Surrogate-model predictions

| formula | functional | remark | ideal work of separation (W_sep) [J/m^2] |
|---|---|---|---|
| CuAu (101) bonded to Si3N4 (0001) (α-silicon nitride structure) | ML-r²SCAN+rVV10 | this method failed its lab check | 1.2 |